Machine-learning estimates, not calculations

the BAs (111)B/Li₂S (111) interface was studied in ML-predicted r2SCAN+rVV10, where its work of separation equals 0.49 J/m².

Within ML-predicted r2SCAN+rVV10, the Co₂FeAl (111)/RbLuO₂ (0001) interface (remark: this method failed a lab check: work of separation) is found to have a work of separation of 0.44 J/m².

Within ML-predicted r2SCAN+rVV10, the MoC (10-10)/NaCl (110) interface (remark: this method failed a lab check: work of separation) is found to have a work of separation of 0.46 J/m².

Within ML-predicted r2SCAN+rVV10, the In (101)/Mo₅Ge₃ (110) interface is found to have a work of separation of 2.23 J/m².